Estimated by a model fitted to DFT

When the cubic Co(111)/cubic Ni₃Si(111) interface is calculated with surrogate r²SCAN+rVV10, the work of separation (WoS) is 4.86 J m-2.